Surrogate-model predictions

Calculations on La on Hf's site next to interstitial N in monoclinic HfO2 [P21/c] with surrogate HSE06 yield a binding energy (positive if they attract) (Fermi level at the host's own trapped hole's level) of 0.45 eV.